Values estimated by a neural network for known or invented materials:

When Si₄Ge₇PSe₁₆ in R3 is calculated with ML-r²SCAN+rVV10 (remark: without LO-TO splitting), the top optical phonon is 504 cm⁻¹.
When a dilute Ti impurity in fcc palladium is calculated with ML-r2SCAN, the heat of solution from its element is -3.23 eV.
We ran ML-r2SCAN on Ca₂ZnMoO₆ in I4/mmm and found that its mean electron mass is 1.66 electron masses.
When Nb₂VCr₂AsO₁₄ in Pm is calculated with ML-r2SCAN, the mean linear thermal expansion at 300 K is 5.9 ppm/K.
We ran ML-r2SCAN on Nb₄V₅Au in P4/mmm and found that its shear modulus is 47.7 GPa.
When Ti₂YMn₃ in P4/mmm is calculated with ML-r2SCAN, the plasma frequency is 4.15 eV.
When gadolinium substituting for calcium (GdCa) in dicalcium germanide in Pnma (in the growth that favours it most) is calculated with ML-r²SCAN with HSE06 band edges (remark: further charges may be stable), the formation energy with Fermi level in mid gap is -0.01 eV.
When Zr₂₁S₈ in I4/m is calculated with ML-PBEsol + spin-orbit coupling, the resistivity at 300 K is 165 μΩ cm.
When I₄O₃(AlO₃)₂ in P4̄m2 is calculated with ML-r2SCAN, the bulk modulus is 51.0 GPa.
When Ba3Y(AlO3)3 in R-3 is calculated with ML-r2SCAN, the static permittivity is 13.5.
When the MgPd₂Ga₅(130) surface in Immm is calculated with ML-r2SCAN, the adsorption energy of O by r2SCAN is -0.85 eV.
When KInSnCl₆ in R3̄ is calculated with ML-HSE06, the estimated band gap is 3.62 eV.
When Al(111) on ZrO2(210) (polar orthorhombic hafnia structure) is calculated with ML-r²SCAN+rVV10 (remark: this method failed a lab check), the work of separation is 1.19 J/m².
We ran ML-r²SCAN+rVV10 on a-Hf₀.₄₈Si₀.₄Sc₀.₁₂O₁.₉₄ (remark: a learned potential made the glass) and found that its density is 5.86 g/cm³.
When silver in an interstitial position (Agᵢ) in Ba₄SnGeAs₈ in I4̄2d is calculated with an ML model of the study of a defect (r²SCAN, against HSE06's band edges) (remark: further charges may be stable), the defect's formation energy in mid-gap, under the growth that favours it is 1.01 eV.
When the LiCaVSi(011) surface in Pmmn is calculated with ML-r2SCAN, the work function is 2.81 eV.